# Predictions of a model fitted to DFT for possibly hypothetical materials (not first-principles results)

compound; theory; remark; Young's modulus E [GPa]
amorphous Ge49Se34Fe17; ML-r²SCAN+rVV10; a learned potential made the glass; 47.8